Predictions of a model fitted to DFT

| Formula | Space group | Theory | Result |
|---|---|---|---|
| Cs6Na2SnMo3O12 | Cmcm | ML-DFT (r2SCAN) | electronic part of the relative permittivity (ε_el) 3.41 |
| cesium chromium fluoride (Cs₃CrF₇) | Pmn2₁ | ML-r²SCAN+U and HSE06 | electronic part of the relative permittivity (ε_el) 2.25 |
| Tl4BaSe7 | Pmn21 | ML-DFT (r2SCAN) | r2SCAN electronic dielectric constant 9.4 |
| Ba2HfSe4 | I4mm | ML-DFT (r2SCAN) | electronic part of the relative permittivity (ε_el) 7.03 |
| Rb₂Lu₄Si₄CO₁₇ | Fd3̄m | ML-DFT (r2SCAN) | electronic part of the relative permittivity (ε_el) 3.25 |
| Ti2Mn3GeO12 | P21/c | ML-PBEsol+U | electronic part of the relative permittivity (ε_el) 9.2 |
| RaBr2O4 | Cmcm | ML-PBE0 | electronic part of the relative permittivity (ε_el) 3.11 |
| silver selenide (Ag₂Se) | Cmcm | ML-hybrid DFT (HSE06) | electronic part of the relative permittivity (ε_el) 8.7 |
| zinc samarium tantalum oxide (Zn₂SmTaO₆) | Fm3̄m | ML-hybrid DFT (HSE06) | electronic part of the relative permittivity (ε_el) 4.35 |
| BaCoSiO4 | P63 | ML-r²SCAN+U+rVV10 and HSE06 | electronic part of the relative permittivity (ε_el) 3.03 |
| lithium sodium titanium oxide (LiNaTiO₃) | C2/m | ML-hybrid DFT (HSE06) | electronic part of the relative permittivity (ε_el) 3.73 |
| MgTiSi₃O₉ | P3m1 | ML-DFT (r2SCAN) | r2SCAN electronic dielectric constant 3.13 |